Within ML-DFT-r2SCAN, BaPd₂InGe in P4/nmm is found to have a Drude plasma frequency of 4.36 eV. Within ML-DFT-r2SCAN, La6Mn2Zn in C2/m is found to have a Drude plasma frequency of 2.21 eV. Within ML-DFT-r2SCAN, Ba₅In₃Ga₂Sn in P6̄m2 is found to have a Drude plasma frequency of 1.98 eV. Within ML-DFT-r2SCAN, Zn4Ga4Al in I4/mmm is found to have a Drude plasma frequency of 9.91 eV.